Surrogate-model predictions

Within ML-HSE06, a pair made of an interstitial vanadium atom and B replacing C in 4H-carborundum (space group P6_3mc, #186) is found to have an association energy (energy cost of separating the pair) for (B_C–vanadium_i)⁻¹ formed from B_C⁻¹ + vanadium_i⁰ of 0.38 eV.
A pair made of a native Hf interstitial and La replacing Hf (Hf_i–La_Hf) in ordered Hf0.5Zr0.5O2 (space group Pc, #7) (chemically ordered alloy) was studied in surrogate HSE06, where its association energy (energy cost of separating the pair) for (La_Hf–Hf_i)⁻² formed from La_Hf⁻¹ + Hf_i⁻¹ equals 0.37 eV.
A pair made of an interstitial Cr atom and Ge replacing Si (Cr_i–Ge_Si) in α-quartz silicon(IV) oxide (space group P3_221, #154) was studied in estimated HSE06, where its association energy (energy cost of separating the pair) for (Ge_Si–Cr_i)⁺² formed from Ge_Si⁰ + Cr_i⁺² equals 0.11 eV.
Within ML-estimated HSE06, a pair made of a N-site vacancy and Mg replacing Si (VN–MgSi) in Si2N2O (disilicon dinitride oxide) (space group Cmc2_1, #36) is found to have an association energy (energy cost of separating the pair) for Fermi energy at the conduction band edge of -1.24 eV.
A pair made of substitutional Bi and substitutional Ag (BiSi–AgSi) in elemental silicon-I was studied in ML-estimated HSE06, where its association energy (energy cost of separating the pair) for (Ag_Si–Bi_Si)⁺¹ formed from Ag_Si⁰ + Bi_Si⁺¹ equals 0.38 eV.
S on O's site next to interstitial vanadium (V, which isn't a vacancy) in monoclinic HfO2 (space group P21/c) was studied in ML-estimated HSE06, where its association energy (energy cost of separating the pair) for Fermi energy at the conduction band edge equals 0.59 eV.
Within ML-predicted HSE06, Sn on Zr's site next to interstitial H in monoclinic ZrO2 (space group P21/c) is found to have an association energy (energy cost of separating the pair) for neutral pair from neutral constituents of 1.03 eV.
A pair made of an interstitial F atom and Hf replacing Ga (F_i–Hf_Ga) in wurtzite gallium mononitride was studied in ML-estimated HSE06, where its association energy (energy cost of separating the pair) for Fermi energy at the valence band edge equals 0.01 eV.
Within estimated HSE06, a pair made of an interstitial Li atom and substitutional Te (Li_i–Te_Ge) in diamond-cubic germanium (space group Fd-3m, #227) is found to have an association energy (energy cost of separating the pair) for (Te_Ge–Li_i)⁺³ formed from Te_Ge⁺² + Li_i⁺¹ of -0.56 eV.
A pair made of Li replacing Ga and In replacing Ga (LiGa–InGa) in cubic gallium monophosphide was studied in ML-predicted HSE06, where its association energy (energy cost of separating the pair) for (In_Ga–Li_Ga)⁰ formed from In_Ga⁰ + Li_Ga⁰ equals 0.1 eV.
Within ML-estimated HSE06, a pair made of an interstitial Mn atom and N replacing O (Mn_i–N_O) in c-diindium trioxide is found to have an association energy (energy cost of separating the pair) for neutral pair from neutral constituents of 1.61 eV.
Within surrogate HSE06, a pair made of N replacing O and Be replacing In (NO–BeIn) in InGaZnO4 (indium gallium zinc oxide) (space group P2/m, #10) (chemically ordered alloy) is found to have an association energy (energy cost of separating the pair) for Fermi energy at the conduction band edge of -0.58 eV.
Within surrogate HSE06, a pair made of N replacing O and Mg replacing Zn (NO–MgZn) in wurtzite zinc monoxide (space group P6_3mc, #186) is found to have an association energy (energy cost of separating the pair) for (Mg_Zn–N_O)⁺³ formed from Mg_Zn⁰ + N_O⁺³ of -0.12 eV.
Na on Zn's site next to interstitial C in zinc-blende ZnS (space group F-43m) was studied in ML-HSE06, where its association energy (energy cost of separating the pair) for (Na_Zn–C_i)⁻³ formed from Na_Zn⁻¹ + C_i⁻² equals -0.66 eV.
A pair made of Sn replacing W and Hf replacing W (SnW–HfW) in tungstenite (tungsten(IV) sulfide) (space group P6_3/mmc, #194) was studied in ML-HSE06, where its association energy (energy cost of separating the pair) for (Hf_W–Sn_W)⁰ formed from Hf_W⁰ + Sn_W⁰ equals 0.14 eV.
Within ML-estimated HSE06, Br on O's site next to La on Ga's site in beta-Ga2O3 (space group C2/m) is found to have an association energy (energy cost of separating the pair) for (Br_O–La_Ga)⁺² formed from Br_O⁺¹ + La_Ga⁺¹ of -0.11 eV.